Machine-learning estimates, not calculations

## P63/mmc Hf3Al3C5 (0001)/Pbcm PbO (100) junction
ML-predicted r2SCAN+rVV10 results
remark: this method failed a lab check: work of separation
work of separation: 0.76 J/m²

## P213 CoSi(100) on Fm-3m InTe(100)
ML-predicted r2SCAN+rVV10 results
work of separation: 1.49 J/m²

## Fm-3m K2O (110)/F-43m InSb (100) junction
ML-predicted r2SCAN+rVV10 results
work of separation: 1.07 J/m²

## Cmce Ga (100)/Pnma ThS2 (001) junction
ML-predicted r2SCAN+rVV10 results
remark: this method failed a lab check: work of separation
work of separation: 0.99 J/m²

## Fm-3m SrF2 (111)/P-3m1 Pd3P2S8 (0001) junction
ML-predicted r2SCAN+rVV10 results
work of separation: 0.11 J/m²

## I4/mcm Hf2Si (101)/Cmcm Fe3Al2Si4 (010) junction
ML-predicted r2SCAN+rVV10 results
work of separation: 3.62 J/m²

## R-3c LaCuO3(10-14) on Pnma GdScO3(100)
ML-predicted r2SCAN+rVV10 results
remark: this method failed a lab check: work of separation
work of separation: 3.13 J/m²

## R-3 YI3 (0001)/F-43m ZnS (100) junction
ML-predicted r2SCAN+rVV10 results
work of separation: 0.25 J/m²

## P4/mmm MnIr (112)/Pm-3m YAg (100) junction
ML-predicted r2SCAN+rVV10 results
work of separation: 3.64 J/m²

## P63/mcm Hf5Si3 (10-10)/F-43m CuCl (110) junction
ML-predicted r2SCAN+rVV10 results
remark: this method failed a lab check: work of separation
work of separation: 2.55 J/m²

## Fm-3m NiSi2 (111)/Fdd2 Ag2O3 (010) junction
ML-predicted r2SCAN+rVV10 results
remark: this method failed a lab check: work of separation
work of separation: 6.47 J/m²

## Pt(001) on RhSi(001) (FeSi structure)
ML-predicted r2SCAN+rVV10 results
remark: this method has passed no lab check, and failed one on pairs that react
work of separation: 3.75 J/m²

## Fm-3m PrH2 (110)/P-62m TaN (10-11) junction
ML-predicted r2SCAN+rVV10 results
work of separation: 2.11 J/m²

## Ir(111) on BaO(110) (rock salt structure)
ML-predicted r2SCAN+rVV10 results
remark: this method failed a lab check: a work of adhesion's change between two substrates
work of separation: 1.21 J/m²

## Fd-3m ZnAl2S4(110) on F-43m BeSe(110)
ML-predicted r2SCAN+rVV10 results
work of separation: 0.54 J/m²

## Fd-3m LaRu2 (100)/Fm-3m Au (100) junction
ML-predicted r2SCAN+rVV10 results
work of separation: 2.96 J/m²